Estimates, from a fitted model

# ML-estimated room-temperature thermal conductivity [W/(m K)]; ML-estimated Debye temperature [kelvins]; ML-estimated elastic modulus [GPa]; ML-estimated bulk modulus [GPa]; ML-estimated shear modulus [gigapascals]
Eu1.942Sn0.058O3 3.36 353 140 134 54
MnCdCl4 1.44 198 29 26.8 11.2
ClF 1.77 167 13 7.7 4.94
Ba3GaSb3 0.86 182 46 30.6 18.3
ZrH3CO5 2.17 410 61 43.6 23.5
Ho2O7Pb2 1.58 373 190 167 75
TlLuS0.6Te1.4 0.83 159 55 37.9 21.7
MnPS1.12Se1.88 6.1 209 44 33.1 18.1
Ge3N3.5245Cl0.1855O0.22 13.5 537 190 139 76
CuI2 1.48 134 23 17.6 8.8
Fe2I2O7 2.87 300 80 60 30.4
NaAgS 0.92 255 50 44.8 19.8
Ni3SbS4 6.7 317 90 72 36.3
Te3InBi (P212121, No. 19) 0.51 144 35 29.8 13.1
Sm3TlB6WO17 1.91 396 110 101 42.6
Bi6MoO12 0.97 237 78 64 30.3
ordered NaMg0.5Hg0.5Ag5Te4 0.217 136 31 40.0 11.5
AgAs2 3.97 215 63 65 23.5
KAlS2 2.34 262 31 26.9 12.0
ZnIn2Ag2Se5 0.85 183 45 46.0 16.2
Y2Zr2O7 2.21 582 230 167 92
Li2YScF8 4.31 451 90 77 35.2
Pb0.79Sn0.21S 0.68 200 62 43.8 25.3
Cd4Zr3S10 (Fmmm, No. 69) 1.36 253 64 62 24.6
La2HgSe4 0.81 187 61 58 23.2
LaInSb2 11.4 217 72 59 27.9
Cu3NbS3.84Se0.16 3.59 289 63 43.4 25.5
Fe2NiS4 3.86 370 100 79 38.7
Br3N 1.33 121 13 8.0 5.0
P0.92As0.08 8.6 305 52 26.3 21.6
Eu2Sn2S5 1.11 229 57 46.8 22.7
Nd3PO7 1.61 414 150 134 58